Calculated results with some random noise added

formula & space group & case & method & remark & result \\
\hline
2H-tungsten(IV) selenide & - & N dopant on a Se site neighboring a Ta dopant on a W site & approximate DFT-HSE06 & - & E$_{bind}$ (($\mathrm{N_{Se}}$–$\mathrm{Ta_{W}}$)′ formed from $\mathrm{N_{Se}}^{×}$ + $\mathrm{Ta_{W}}$′, positive = bound) -0.53 eV \\
hexagonal boron nitride & - & Al dopant on a B site neighboring an Al dopant on a B site & approximate DFT-HSE06 & Al_B–Al_B(-1) has rearranged away from the named sites & E$_{bind}$ (($\mathrm{Al_{B}}$–$\mathrm{Al_{B}}$)′ formed from $\mathrm{Al_{B}}$′ + $\mathrm{Al_{B}}^{×}$, positive = bound) 1.57 eV \\
wurtzite AlN & P63mc & C on N's site next to Sc on Al's site & approximate DFT-HSE06 & - & E$_{bind}$ (($\mathrm{C_{N}}$–$\mathrm{Sc_{Al}}$)′ formed from $\mathrm{C_{N}}$′ + $\mathrm{Sc_{Al}}^{×}$, positive = bound) 0.31 eV \\
beta-Ga2O3 & C2/m & C on O's site next to Ge on Ga's site & approximate DFT-HSE06 & - & E$_{bind}$ (($\mathrm{C_{O}}$–$\mathrm{Ge_{Ga}}$)$^{•}$ formed from $\mathrm{C_{O}}^{×}$ + $\mathrm{Ge_{Ga}}^{•}$, positive = bound) 0.47 eV \\
4H-carborundum & - & Sc dopant on a Si site neighboring a Si-on-C antisite defect & approximate DFT-HSE06 & - & E$_{bind}$ (($\mathrm{Sc_{Si}}$–$\mathrm{Si_{C}}$)$^{•}$ formed from $\mathrm{Sc_{Si}}^{×}$ + $\mathrm{Si_{C}}^{•}$, positive = bound) 1.19 eV \\
θ-aluminium oxide & - & Al vacancy neighboring an O vacancy & approximate DFT-HSE06 & v_Al(+2) can rearrange into a lower defect; the host may rearrange around v_Al(+2) & E$_{bind}$ (p-type limit, E$_{F}$ = E$_{v}$, positive = bound) 0.48 eV \\
gallium(III) phosphide (GaP) & - & Cd dopant on a Ga site neighboring a Si dopant on a Ga site & approximate DFT-HSE06 & - & E$_{bind}$ (neutral pair from neutral constituents, positive = bound) 2.69 eV \\
hafnon (hafnium orthosilicate) & - & Si-on-Hf antisite defect neighboring a Ti dopant on a Hf site & approximate DFT-HSE06 & - & E$_{bind}$ (neutral pair from neutral constituents, positive = bound) 0.43 eV \\
monoclinic hafnium dioxide & - & Ti dopant on a Hf site neighboring an O vacancy & approximate DFT-HSE06 & - & E$_{bind}$ (($\mathrm{Ti_{Hf}}$–$\mathrm{V_{O}}$)$^{••}$ formed from $\mathrm{Ti_{Hf}}^{×}$ + $\mathrm{V_{O}}^{••}$, positive = bound) 0.25 eV \\
alpha-quartz silicon dioxide & - & Ge dopant on a Si site neighboring an O self-interstitial & approximate DFT-HSE06 & - & E$_{bind}$ (E$_{F}$ = E$_{v}$ + E$_{g}$/2, positive = bound) 0.15 eV \\
elemental silicon (Si) & - & substitutional Te dopant neighboring a H interstitial & approximate DFT-HSE06 & - & E$_{bind}$ (($\mathrm{Te_{Si}}$–$\mathrm{H_{i}}$)$^{•}$ formed from $\mathrm{Te_{Si}}^{••}$ + $\mathrm{H_{i}}$′, positive = bound) 2.08 eV \\
wurtzite GaN & P63mc & Li on Ga's site next to Sc on Ga's site & approximate DFT-HSE06 & - & E$_{bind}$ (($\mathrm{Li_{Ga}}$–$\mathrm{Sc_{Ga}}$)$^{×}$ formed from $\mathrm{Li_{Ga}}^{×}$ + $\mathrm{Sc_{Ga}}^{×}$, positive = bound) 0.1 eV \\
rutile stannic oxide & - & Sb dopant on a Sn site neighboring a Sn vacancy & approximate DFT-HSE06 & Sb_Sn–v_Sn can rearrange into a lower defect; v_Sn(-4) may not be converged; v_Sn can rearrange into a lower defect & E$_{bind}$ (($\mathrm{Sb_{Sn}}$–$\mathrm{V_{Sn}}$)′′′ formed from $\mathrm{Sb_{Sn}}^{•}$ + $\mathrm{V_{Sn}}$′′′′, positive = bound) 1.75 eV \\
carbon (C) & Fd$\bar{3}$m, cubic & substitutional Be dopant neighboring a substitutional Si dopant & approximate DFT-HSE06 & - & E$_{bind}$ (neutral pair from neutral constituents, positive = bound) 2.87 eV \\
indium gallium zinc oxide (InGaZnO$_{4}$) & P2/m, monoclinic & Al dopant on a Ga site neighboring an Al dopant on a Ga site, ordered alloy & approximate DFT-HSE06 & - & E$_{bind}$ (neutral pair from neutral constituents, positive = bound) -0.27 eV \\
bixbyite In2O3 & Ia-3 & Ga on In's site next to Ti on In's site & approximate DFT-HSE06 & - & E$_{bind}$ (neutral pair from neutral constituents, positive = bound) -0.2 eV \\
anatase titania & I4$_{1}$/amd, tetragonal & Al dopant on a Ti site neighboring a H interstitial & approximate DFT-HSE06 & the host may rearrange around Al_Ti(+1) & E$_{bind}$ (Fermi level at the host's own trapped hole's level, positive = bound) 0.12 eV \\
2H-molybdenum(IV) sulfide & - & O dopant on a S site neighboring a Re dopant on a Mo site & approximate DFT-HSE06 & the donor level of Re_Mo is probably too deep & E$_{bind}$ (neutral pair from neutral constituents, positive = bound) -0.56 eV \\
sinoite (disilicon dinitride oxide) & - & Al dopant on a Si site neighboring an O-on-N antisite defect & approximate DFT-HSE06 & the host may rearrange around Al_Si–O_N(-2); some electrons of O_N(-3) may be the host's own & E$_{bind}$ (n-type limit, E$_{F}$ = E$_{c}$, positive = bound) -1.43 eV \\
zinc-blende Si$_{0.5}$Ge$_{0.5}$ & - & B dopant on a Si site neighboring a Sn dopant on a Ge site, ordered alloy & approximate DFT-HSE06 & B_Si–Sn_Ge(-1) can rearrange into a lower defect; B_Si(-1) can rearrange into a lower defect; Sn_Ge(0) can rearrange into a lower defect & E$_{bind}$ (neutral pair from neutral constituents, positive = bound) -0.22 eV \\
C-type yttrium(III) oxide & - & Zr dopant on an Y site neighboring a H interstitial & approximate DFT-HSE06 & - & E$_{bind}$ (($\mathrm{Zr_{Y}}$–$\mathrm{H_{i}}$)′′ formed from $\mathrm{Zr_{Y}}$′ + $\mathrm{H_{i}}$′, positive = bound) 0.1 eV \\
zircon-type ZrSiO$_{4}$ & - & Y dopant on a Zr site neighboring an O vacancy & approximate DFT-HSE06 & - & E$_{bind}$ (Fermi level at the host's own trapped electron's level, positive = bound) -0.56 eV \\
calcium difluoride (CaF$_{2}$) & Fm$\bar{3}$m, cubic & Y dopant on a Ca site neighboring a H interstitial & approximate DFT-HSE06 & the host may rearrange around Y_Ca–H_i(-1) & E$_{bind}$ (($\mathrm{Y_{Ca}}$–$\mathrm{H_{i}}$)′ formed from $\mathrm{Y_{Ca}}^{×}$ + $\mathrm{H_{i}}$′, positive = bound) 0.68 eV \\
zinc(II) oxide (ZnO) & - & Cl dopant on an O site neighboring an O vacancy & approximate DFT-HSE06 & - & E$_{bind}$ (($\mathrm{Cl_{O}}$–$\mathrm{V_{O}}$)$^{•}$ formed from $\mathrm{Cl_{O}}^{•}$ + $\mathrm{V_{O}}^{×}$, positive = bound) -0.02 eV \\
α-beryllia & - & F dopant on an O site neighboring a H interstitial & approximate DFT-HSE06 & - & E$_{bind}$ (neutral pair from neutral constituents, positive = bound) 4.78 eV \\
α-stannous oxide & P4/nmm, tetragonal & In dopant on a Sn site neighboring an In dopant on a Sn site & approximate DFT-HSE06 & - & E$_{bind}$ (neutral pair from neutral constituents, positive = bound) 0.73 eV \\
ordered Hf$_{0.5}$Zr$_{0.5}$O$_{2}$ & Pc, monoclinic & La dopant on a Zr site neighboring a Ti dopant on a Hf site, ordered alloy & approximate DFT-HSE06 & - & E$_{bind}$ (($\mathrm{La_{Zr}}$–$\mathrm{Ti_{Hf}}$)$^{×}$ formed from $\mathrm{La_{Zr}}^{×}$ + $\mathrm{Ti_{Hf}}^{×}$, positive = bound) 0.38 eV \\
monoclinic zirconium oxide & P2$_{1}$/c, monoclinic & Hf dopant on a Zr site neighboring a Sc dopant on a Zr site & approximate DFT-HSE06 & - & E$_{bind}$ (($\mathrm{Hf_{Zr}}$–$\mathrm{Sc_{Zr}}$)′ formed from $\mathrm{Hf_{Zr}}^{×}$ + $\mathrm{Sc_{Zr}}$′, positive = bound) 0.15 eV \\
zinc-blende CdTe & F-43m & As on Te's site next to a vacancy of Cd & approximate DFT-HSE06 & As_Te–v_Cd(+3) can rearrange into a lower defect; As_Te–v_Cd can rearrange into a lower defect; the host may rearrange around As_Te(+1) & E$_{bind}$ (p-type limit, E$_{F}$ = E$_{v}$, positive = bound) 2.61 eV \\
hexagonal lanthanum(III) oxide & - & Zr dopant on a La site neighboring a La vacancy & approximate DFT-HSE06 & the host may rearrange around Zr_La–v_La(0); the host may rearrange around v_La(-1) & E$_{bind}$ (($\mathrm{Zr_{La}}$–$\mathrm{V_{La}}$)$^{×}$ formed from $\mathrm{Zr_{La}}^{•}$ + $\mathrm{V_{La}}$′, positive = bound) 0.73 eV \\
magnesia (MgO) & - & H interstitial neighboring a H interstitial & approximate DFT-HSE06 & - & E$_{bind}$ (neutral pair from neutral constituents, positive = bound) 3.26 eV \\
cubic scandium(III) oxide & Ia$\bar{3}$, cubic & Al dopant on a Sc site neighboring a Mg dopant on a Sc site & approximate DFT-HSE06 & - & E$_{bind}$ (neutral pair from neutral constituents, positive = bound) 0.38 eV \\